Machine-learning estimates, not calculations

Task: estimate the ML-estimated HSE06 result for a chromium atom at an interstitial site next to interstitial oxygen in wurtzite GaN (P63mc).
Answer: binding energy (positive if they attract) (Cr_i(+3) + O_i(0) → Cr_i–O_i(+3)) 0.82 eV

Task: estimate the estimated HSE06 result for W at a site normally held by Ge immediately neighbouring one F atom in place of a host O atom in rutile GeO2.
Answer: equilibrium binding energy at the conduction band's bottom 0.34 eV

Task: estimate the ML-HSE06 result for Hf on Si's site next to interstitial C in alpha-quartz SiO2 (P3221).
Answer: charge-conserving binding energy for Hf_Si(0) + C_i(-2) → Hf_Si–C_i(-2) 1.37 eV

Task: estimate the estimated HSE06 result for aluminum substituting for hafnium next to phosphorus in place of one silicon atom in zircon-type HfSiO4.
Answer: Fermi-level-dependent binding energy at the conduction band's bottom -1.14 eV

Task: estimate the ML-HSE06 result for a nearest-neighbor pair of interstitial Li and Y at a Hf site in monoclinic HfO2.
Answer: binding energy for Y_Hf(-1) + Li_i(0) → Y_Hf–Li_i(-1) 0.17 eV

Q: What does surrogate HSE06 give for the C_Ge-Te_Ge complex in diamond-cubic Ge (Fd-3m)?
A: The binding energy (Fermi level at mid-gap) is -0.21 eV.

Task: estimate the surrogate HSE06 result for a nearest-neighbor pair of an extra, interstitial iron atom and boron replacing an indium atom in bixbyite In2O3.
Answer: energy released by the reaction B_In(0) + Fe_i(+2) → B_In–Fe_i(+2) 1.23 eV

Task: estimate the ML-estimated HSE06 result for B occupying one Mg site as a nearest neighbour of C substituting for Mg in MgO (Fm-3m).
Answer: energy released by the reaction B_Mg(+1) + C_Mg(-2) → B_Mg–C_Mg(-1) 3.68 eV

Q: What does surrogate HSE06 give for a zinc atom occupying a hafnium site beside sodium in place of one zirconium atom in HfZrO4 (Pc) (an ordered alloy)?
A: The neutral binding energy is 1.29 eV.

Q: What does surrogate HSE06 give for W at a site normally held by Zr directly beside F on the O sublattice in monoclinic ZrO2?
A: The energy released by the reaction F_O(0) + W_Zr(-1) → F_O–W_Zr(-1) is 0.33 eV.

Task: estimate the ML-predicted HSE06 result for Pd on the Si site beside F in place of one C atom in 4H-SiC.
Answer: binding energy for F_C(+1) + Pd_Si(-1) → F_C–Pd_Si(0) 2.64 eV

Task: estimate the ML-predicted HSE06 result for substitutional Zr on the La site as a nearest neighbour of an extra La atom between lattice sites in rhombohedral LaAlO3 (R-3c).
Answer: complex binding energy with E_F at the conduction band's bottom 1.62 eV